These calculated values have been blurred a little, so none is exact

We ran approximate HSE06 on one Si atom in place of a host Hf atom adjacent to the Mg_Hf substitutional defect in HfO2 (Pca21) and found that its stabilization energy of the pair in Mg_Hf(-2) + Si_Hf(-1) → Mg_Hf–Si_Hf(-3) is 0.22 eV.
When the nearest-neighbour configuration of a single C vacancy and a vacancy on the C sublattice in 4H-SiC is calculated with approximate HSE06, the +1/0 ionization level above the VBM is 1.58 eV.